Surrogate-model predictions (not calculations)

ML-r2SCAN+U run on MgSr5O9F [P1] finished: effective mass of a hole (m*_h) = 8.0 m0
ML-r2SCAN meta-GGA run on La3LiO9Ti2 [P-3m1] finished: effective mass of a hole (m*_h) = 2.11 m0
ML-r2SCAN+U run on FeO2 [P4/ncc] finished: effective mass of a hole (m*_h) = 2.58 m0
ML-r2SCAN+U run on CsPbRhI6 [Imma] finished: effective mass of a hole (m*_h) = 1.63 m0
ML-r2SCAN+rVV10 run on BrF6In [P21/c] finished: effective mass of a hole (m*_h) = 9.6 m0
ML-r2SCAN meta-GGA run on CaF9Mg2Tl3 [P-3m1] finished: effective mass of a hole (m*_h) = 2.13 m0
ML-r2SCAN meta-GGA run on P2Sr [P21/c] finished: effective mass of a hole (m*_h) = 0.85 m0
ML-r2SCAN meta-GGA run on RbNa4H3O7 [C2/c] finished: effective mass of a hole (m*_h) = 16.6 m0
ML-r2SCAN meta-GGA run on O39Rb14Sr17Ti7 [R3] finished: effective mass of a hole (m*_h) = 13.4 m0
ML-r2SCAN meta-GGA run on trirutile-type LiMoNbO6 finished: effective mass of a hole (m*_h) = 2.73 m0
ML-r2SCAN meta-GGA run on BiCu2GdO2S2 [P4mm] finished: effective mass of a hole (m*_h) = 2.28 m0
ML-r2SCAN meta-GGA run on Ca2CsI3O13 [Ima2] finished: effective mass of a hole (m*_h) = 8.2 m0
ML-r2SCAN meta-GGA run on Bi3Mg4Rb [P-421c] finished: effective mass of a hole (m*_h) = 0.52 m0
ML-r2SCAN meta-GGA run on C16H24N6O8 [P-1] finished: effective mass of a hole (m*_h) = 12.4 m0
ML-r2SCAN meta-GGA run on Li2PRbS4 [I-42m] finished: effective mass of a hole (m*_h) = 1.71 m0
ML-r2SCAN+rVV10 run on Br6H22N2Ta8 [P-1] finished: effective mass of a hole (m*_h) = 4.8 m0